compound & symmetry & system & method & remark & result \\
\hline
Na$_{2}$CuP & Cmcm, no. 63 & Gd$_{Na}$ defect & ML-r2SCAN with HSE06 band edges & further charges may be stable; 4f levels left out & trap level E$_{t}$ − E$_{v}$ (0/-) 1.43 eV \\
In$_{0.25}$Al$_{0.75}$As$_{0.5625}$P$_{0.4375}$/AlAs$_{0.1875}$Sb$_{0.8125}$ heterojunction grown on InAs$_{0.3125}$P$_{0.6875}$(110) & - & - & ML-HSE06 + spin-orbit coupling & this method failed a lab check & VBO (In$_{0.25}$Al$_{0.75}$As$_{0.5625}$P$_{0.4375}$ − AlAs$_{0.1875}$Sb$_{0.8125}$) -0.66 eV \\
amorphous Si$_{0.62}$Zr$_{0.38}$O$_{1.74}$N$_{0.17}$ & - & - & ML-r2SCAN with HSE06's shift & a learned potential made the glass; this method failed a lab check & estimated optical gap E$_{opt}$ from Tauc extrapolation 4.84 eV \\
CaAl$_{4}$Ir$_{5}$ & P3m1, no. 156 & - & ML-r2SCAN & - & estimated band gap 0.00 eV \\